# Values estimated by a neural network for real and hypothetical materials (not simulated directly)

With ML-r2SCAN+rVV10, we obtain for amorphous In50Sn27Zn15Mg8 oxide (remark: a learned potential made the glass) an energy of formation of -1.82 eV atom⁻¹.